{"compound": "Gd2(SO4)3", "space_group": "No. 148", "method": "ML-DFT (r2SCAN)", "hole mass (along c) [m_e]": 13}
{"compound": "Li2GeO2", "space_group": "No. 164", "method": "ML-r²SCAN+U", "hole mass (along c) [m_e]": 1.4}
{"compound": "Na2CaBr4", "space_group": "No. 139", "method": "ML-r²SCAN+rVV10", "hole mass (along c) [m_e]": 2.0}
{"compound": "SrZn3O4", "space_group": "No. 65", "method": "ML-DFT (r2SCAN)", "hole mass (along c) [m_e]": 1.9}
{"compound": "NiAl2S4", "space_group": "No. 74", "method": "ML-DFT (r2SCAN)", "hole mass (along c) [m_e]": 2.0}
{"compound": "Zr6SnO2F22", "space_group": "R-3", "method": "ML-DFT (r2SCAN)", "hole mass (along c) [m_e]": 11}
{"compound": "KBi3O4I2", "space_group": "Amm2", "method": "ML-DFT (r2SCAN)", "hole mass (along c) [m_e]": 6}
{"compound": "Ba3CaRhO6", "space_group": "No. 167", "method": "ML-DFT (r2SCAN)", "hole mass (along c) [m_e]": 2.7}
{"compound": "Sr2ZrGe4O12", "space_group": "No. 125", "method": "ML-DFT (r2SCAN)", "hole mass (along c) [m_e]": 3}
{"compound": "LaPS4", "space_group": "No. 142", "method": "ML-DFT (r2SCAN)", "hole mass (along c) [m_e]": 2.3}
{"compound": "Cs4Ta3VW4O24", "space_group": "P4/mnc", "method": "ML-DFT (r2SCAN)", "hole mass (along c) [m_e]": 2.8}
{"compound": "Sr3Al2N4", "space_group": "No. 58", "method": "ML-DFT (r2SCAN)", "hole mass (along c) [m_e]": 1.8}
{"compound": "Fr2SF6", "space_group": "No. 42", "method": "ML-DFT (r2SCAN)", "hole mass (along c) [m_e]": 14}
{"compound": "CsKGa2H8", "space_group": "No. 166", "method": "ML-DFT (r2SCAN)", "hole mass (along c) [m_e]": 2.8}
{"compound": "SbP5O14", "space_group": "No. 62", "method": "ML-DFT (r2SCAN)", "hole mass (along c) [m_e]": 10}
{"compound": "Ag3VSe2S2", "space_group": "Cmm2", "method": "ML-r²SCAN+rVV10", "hole mass (along c) [m_e]": 0.8}
{"compound": "CsNaCdS2", "space_group": "I-4m2", "method": "ML-r²SCAN+rVV10", "hole mass (along c) [m_e]": 1.2}
{"compound": "silver carbonate", "space_group": "No. 193", "method": "ML-DFT (r2SCAN)", "hole mass (along c) [m_e]": 3}
{"compound": "CrFeRuO6", "space_group": "P42nm", "method": "ML-r²SCAN+U", "hole mass (along c) [m_e]": 5}
{"compound": "CaTi3Zn2GeO10", "space_group": "No. 44", "method": "ML-r²SCAN+U", "hole mass (along c) [m_e]": 4}
{"compound": "K2LiInMo3O12", "space_group": "P21", "method": "ML-DFT (r2SCAN)", "hole mass (along c) [m_e]": 16}
{"compound": "AgLaSeS", "space_group": "No. 160", "method": "ML-DFT (r2SCAN)", "hole mass (along c) [m_e]": 0.9}
{"compound": "Rb2AgHgF6", "space_group": "I4/mmm", "method": "ML-DFT (r2SCAN)", "hole mass (along c) [m_e]": 1.1}
{"compound": "Ca2YIn3Se8", "space_group": "R3", "method": "ML-DFT (r2SCAN)", "hole mass (along c) [m_e]": 2.0}
{"compound": "LiAcOCl2", "space_group": "No. 129", "method": "ML-DFT (r2SCAN)", "hole mass (along c) [m_e]": 4}
{"compound": "Mg3SO6", "space_group": "No. 148", "method": "ML-DFT (r2SCAN)", "hole mass (along c) [m_e]": 7}
{"compound": "RbNa2TlCl6", "space_group": "R-3c", "method": "ML-r²SCAN+rVV10", "hole mass (along c) [m_e]": 16}
{"compound": "CrHfNbO6", "space_group": "No. 163", "method": "ML-r²SCAN+U", "hole mass (along c) [m_e]": 4}
{"compound": "LaAsW2O9", "space_group": "No. 62", "method": "ML-DFT (r2SCAN)", "hole mass (along c) [m_e]": 11}
{"compound": "C14H18Cl2HgNi2", "space_group": "No. 117", "method": "ML-r²SCAN+rVV10", "hole mass (along c) [m_e]": 6}
{"compound": "AgZnTaO4", "space_group": "No. 82", "method": "ML-DFT (r2SCAN)", "hole mass (along c) [m_e]": 10}
{"compound": "Pb2BaAsCl3", "space_group": "P4/mmm", "method": "ML-r²SCAN+rVV10", "hole mass (along c) [m_e]": 0.7}